Surrogate-model predictions

* diamond, substitutional Mg on the C site paired with an extra Cl atom between lattice sites at nearest-neighbour distance: estimated HSE06 (remark: shallow levels aren't counted) depth of the +1/0 level below the CBM 3.33 eV
* 4H-SiC, complex of substitutional Ag on the C sublattice and a Si vacancy: estimated HSE06 (remark: shallow levels aren't counted) -1/-2 level below the conduction band minimum 0.89 eV
* bixbyite In2O3, nearest-neighbour pair of Te substituting for O and Si occupying one O site: surrogate HSE06 (remark: shallow levels aren't counted) energy of the +8/+6 transition below the conduction band bottom 2.26 eV